# Neural-network predictions for possibly hypothetical materials

According to ML-r2SCAN meta-GGA, orthorhombic Ti6Si5H (Amm2) has a predicted VBM–CBM gap of 0.00 eV.
According to ML-r²SCAN+rVV10 with HSE06 band edges, H_i in orthorhombic Ca5Ga2Sb6 (Pbam) (remark: further charges may be stable) has an E(0/−) - E_VBM of 0.15 eV.
According to ML-r²SCAN+rVV10, glassy Sr38.3B4.2P3.7O53.8 (remark: a learned potential made the glass) has a Young's modulus E of 53 GPa.
At the ML-r²SCAN with HSE06 band edges level, a ZrNi2Si2/4H-SiC(0001) Schottky contact (remark: this method failed a lab check) shows an n-type Schottky barrier height of 1.40 eV.
According to ML-r²SCAN+rVV10, Pnma PdSi(101) on C2/c Y2SiO5(11-1) (remark: this method failed a lab check) has a work of separation (WoS) of 1.11 J m⁻².
According to ML-HSEsol, triclinic Na4Cu4Al8OTe15 (P1) has a heat of formation of -0.72 eV per atom.
According to ML-HSE06 with spin-orbit coupling where it matters, averaged at 300 K, triclinic ordered K0.5Na0.5Sr2Ca2As2P (P-1) has an avg. mh* at the HSE06 level of 1.03 m_0.
At the ML-r2SCAN meta-GGA level, Al/Pd site exchange in monoclinic La2PdAlO6 (P21/c) (charge: 0) shows a total energy change on exchanging the positions of two nearby atoms of -0.17 eV.
According to ML-r2SCAN meta-GGA, a (100)-oriented surface of tetragonal manganese sulfide (MnS) (I-4m2) has a surface energy of 0.68 J m⁻².
At the ML-r2SCAN meta-GGA level, trigonal Pd2AsSe3 (P-3m1) shows a compression modulus of 63 GPa.
According to ML-r2SCAN meta-GGA, a tungsten diboride/N-terminated diamond(001) Schottky contact has an energy per unit interface area of 3.51 J m⁻².
According to ML-r²SCAN+rVV10, BaCa2As2 (Pnma) has a predicted VBM–CBM gap of 1.50 eV.